ML estimates for materials that may not exist (not simulated directly).

ML-r²SCAN+rVV10 gives LiSrCl3 (P21/m) a predicted bandgap of 5.92 eV.